Values estimated by a neural network for materials that may not exist (not calculations).

formula, symmetry, method, predicted bandgap energy [eV]
W₂Ti₇ZrCa₂N₁₆, "P-1, triclinic", ML-HSEsol, 2.02
MnSiO₄, "Pnma, orthorhombic", ML-HSE, 3.04
AgAsHC₂O₄, "Cm, monoclinic", ML-HSE, 3.42
RhIn₇Na₈O₁₆, "R-3m, rhombohedral", ML-HSE, 2.94
RhCrCs₂S₄, "C2/c, monoclinic", ML-HSEsol, 0.87
Zr6Po2TeN6, Pnma, ML-HSE, 0.84
ZnAgSbO₄, "I-4, tetragonal", ML-GW (G0W0 from r2SCAN), 2.28
AlBeZnPN₄, "Pna2₁, orthorhombic", ML-DD-r2SCANH with spin-orbit coupling, 6.61